Estimates for ideal, clean interfaces

We ran ML-predicted r²SCAN+rVV10 on L10 MnPt(001) grown on tetragonal AgIn5Se8(001) (remark: this method failed a lab check: work of separation) and found that its ideal work of separation (W_sep) is 1.81 J/m².
We ran ML-predicted r²SCAN+rVV10 on the Cu(111)–Si2N2O(010) interface (remark: this method failed its lab check) and found that its separation work is 1.77 J/m².
We ran ML-predicted r²SCAN+rVV10 on rutile IrO2(110) grown on tetragonal ZrAl3(001) and found that its ideal work of separation (W_sep) is 4.18 J/m².
We ran ML-predicted r²SCAN+rVV10 on L12 VIr3(110) grown on B2 VTc(110) and found that its ideal work of separation (W_sep) is 5.57 J/m².